Estimates, from a fitted model

# ML-estimated maximum zone-centre phonon frequency [cm^-1]; ML-estimated Debye temperature Θ_D [K]; ML-estimated polycrystalline bulk modulus [gigapascals]; ML-estimated melting temperature T_m [kelvins]; ML-estimated room-temperature thermal conductivity [W/(m K)]
Si2Os 509, 492, 220, 1932, 19.9
NaSb4O6 697, 251, 32, 932, 1.92
Sr2GdClO3 559, 335, 78, 2057, 2.14
LiYbTe2 206, 179, 39, 1395, 1.29
K2Bi3BMo3O16 1158, 276, 47, 1097, 1.06
Tl2HfCl6 317, 142, 20, 902, 0.57
Fe3MoO7 923, 423, 110, 1463, 3.43
CeNi0.784Pd0.016Bi2.03 177, 182, 69, 1324, 5.4
RbVOF4 1039, 221, 17, 578, 1.04
Na2O10Si3Sr3 1005, 464, 76, 1597, 1.69
LiSrP 389, 384, 46, 1585, 3.54
ordered K2ZnBr4.5Cl1.5 292, 136, 12, 557, 0.55
PdOF 609, 331, 120, 1037, 7.5
Ti6Br4O2 498, 277, 51, 1480, 2.80
NaClF6 729, 247, 15, 364, 1.27
CsTl0.855Ag0.045Cl3 285, 132, 17, 681, 0.469